Rough figures, taken from calculations and perturbed at random

magnesia, O-site vacancy next to a F dopant on an O site (VO–FO) / approximate HSE06 hybrid DFT / binding energy for neutral pair from neutral constituents (> 0 is attractive) -0.41 eV
A-lanthanum(III) oxide, O self-interstitial next to an Y dopant on a La site (Oᵢ–Y_La) / approximate HSE06 hybrid DFT / (0/2-) defect level above the top of the valence band 2.41 eV
4H-carborundum, N dopant on a C site next to antisite C on the Si sublattice (NC–CSi) / approximate HSE06 hybrid DFT / (1+/0) defect level above the top of the valence band 2.27 eV
aluminium nitride, Al-site vacancy next to an Y dopant on an Al site (VAl–YAl) / approximate HSE06 hybrid DFT (remark: Y_Al–v_Al can rearrange into a lower defect) / (2-/3-) defect level below the bottom of the conduction band 2.8 eV